Machine-learning estimates for possibly hypothetical materials (not first-principles results)

La$_2$CaTbP$_4$ [P2/m, no. 10] was studied in ML-DFT-r2SCAN, where its absorptive part of the interband relative permittivity at 0.5 eV equals 19.5.
In$_2$Cu$_3$AgSe$_6$ [Imm2, no. 44] was studied in ML-r2SCAN+rVV10, where its volume-normalised absorption cross-section of a small spherical particle in water over 700–1350 nm equals 18.7 μm²/μm³.